an ML model of the study of adsorption in HSE06 (starting from r2SCAN's structures) predicts that the (0001) surface of Ti$_2$MoN [R$\bar{3}$m] has a H adsorption energy (HSE06) of -1.32 eV.
ML-DFT (r2SCAN) gives the (311) surface of CuAu$_2$S$_4$ [Fd$\bar{3}$m] a r²SCAN ΔE$_{ads}$(S) of 0.04 eV.